1. Ba3O2Br (space group P21/m): ML-r²SCAN bulk modulus K 35 GPa
2. Sm₂Pt₂Cd₃ (space group Cmmm): ML-r²SCAN bulk modulus K 81 GPa
3. KMnCrF₆ (space group P4̄2c): ML-r2SCAN+U bulk modulus K 55 GPa
4. LaMg₂NbN₄ (space group I4̄2m): ML-r²SCAN bulk modulus K 121 GPa